formula & space group & functional & elastic shear modulus [GPa] \\
\hline
PdGePtO6 & P312 & ML-r²SCAN & 103 \\
La6Mn2SbTe3 & P-4m2 & ML-r²SCAN+rVV10 & 28 \\